Estimates from a network trained on simulations for real and hypothetical materials

| Compound | Space group | Functional | Hole mass [m_e] |
|---|---|---|---|
| ZnHfN2 | I-42d | ML-r2SCAN | 1.45 |
| NbK3Po3Se | R3m | ML-r2SCAN+rVV10 | 0.66 |
| silver tantalum sulfide Ag7TaS6 | P21 | ML-r2SCAN | 1.99 |
| ScH2Br | P-3m1 | ML-r2SCAN+rVV10 | 0.280 |